# A fitted model's guesses for materials that may not exist

Rb3CePu2Se6 in C2/m | ML-HSE06 | predicted band-gap energy: 2.5 eV
Np3Te4 in I-43d, cubic, Np_Te–Te_Np double antisite, charge: 0 | ML-r²SCAN+rVV10 | formation energy of a pair of neighbouring anti-site defects: 6.0 eV
AlGaAs2(110) with a MoB overlayer | ML-r2SCAN | γ_int: 1.8 J m-2
amorphous (Zr0.57Hf0.22Si0.21)O2 | ML-r2SCAN (remark: a learned potential made the glass) | DC dielectric constant: 17
a-SiO2/a-HfO2 interface with Te–Sm oxide interlayer (cation ratio 75:25) | ML-r2SCAN (remark: a learned potential made the glass; this method failed a lab check; the HfO2 is largely crystalline) | ΔVth: -0.70 V
Ti in Cu at 750 K | ML-r2SCAN | free energy of grain boundary segregation: -0.4 eV
amorphous Ge78Pd18Ta4 oxide | ML-r²SCAN with HSE06's shift (remark: a learned potential made the glass; this method failed a lab check) | predicted optical gap E_opt from Tauc extrapolation: 4.3 eV
Pd(001) on ZrSiO4(101) (zircon structure) | ML-r²SCAN+rVV10 (remark: this method failed a lab check) | interface separation energy: 1.5 J m-2
Pb2BaIF5 in P4/nmm, tetragonal | ML-r2SCAN | hole effective mass mh*: 1.2 mₑ
amorphous aluminum silicon titanium oxide (Al0.47Si0.38Ti0.15O1.765) | ML-r2SCAN (remark: a learned potential made the glass) | predicted band gap including tail states: 3.1 eV
MnAl4La4BaO13 in P4/m, tetragonal, at 300 K | ML-r²SCAN+U | phonon thermal conductivity of the isotopically pure crystal: 5 W/m·K
Au3CuY2Ge4 in P-4m2, tetragonal | ML-r2SCAN | ΔHf: -0.5 eV per atom
Sn in Im-3m, cubic, Nb at infinite dilution | ML-r2SCAN | enthalpy of dissolution of the solute from its elemental form: 1.5 eV
amorphous TaSiLaON (15.1 at.% Ta, 12.9 at.% Si, 7.9 at.% La, 41.7 at.% O and 22.4 at.% N) | ML-r2SCAN (remark: a learned potential made the glass) | DC dielectric constant: 17
P6/mmm TaB2(0001) on Fm-3m Rb2Se(110), fit 2 | ML-r²SCAN+rVV10 with HSE06 band edges (remark: this method failed a lab check) | n-type Schottky barrier: 0.3 eV
V3InO9 in C2/c, monoclinic | ML-r2SCAN | high-frequency dielectric constant ε∞ (r2SCAN): 3.5
Ti5O2 in C2/c, (22-1) surface | an ML model of the study of adsorption in HSE06 (starting from r²SCAN's structures) | adsorption energy E_ads of OH calculated with the HSE06 hybrid functional: -2.6 eV
amorphous tin silicon zinc aluminum oxide (Sn0.51Si0.31Zn0.09Al0.09O1.865) | ML-r²SCAN+rVV10 (remark: a learned potential made the glass) | density: 4.8 g/cc
AgCaAs in Pnma, orthorhombic | ML-r2SCAN | hole effective mass mh*: 0.22 mₑ
AgAlO2(10-10) covered by Sb2S3(100) | ML-r²SCAN+rVV10 with HSE06 band edges | VBO (Sb2S3 relative to AgAlO2): 0.7 eV
Ti2HfO6 in P63/m, hexagonal | ML-r2SCAN (remark: without LO-TO splitting) | top zone-centre optical mode: 868 1/cm
Pt(111) on ZnTiO3(0001) (ilmenite structure) | ML-r²SCAN+rVV10 with HSE06 band edges | n-type Schottky barrier: 2.9 eV
Cu3(SeO3)2Cl2 in P-1 | ML-r2SCAN | CBM effective mass: 7 mₑ
Si0.90625Ge0.09375/Si0.9375Ge0.0625, (001) orientation, at the in-plane lattice constant of Si | ML-HSE06 + SOC (remark: this method failed a lab check) | VBO (Si0.90625Ge0.09375 relative to Si0.9375Ge0.0625): 0.0 eV